Estimates, from a fitted model

props['KLa9(Zn2Se9)2']['ML-estimated energy gap'] = '1.9 eV'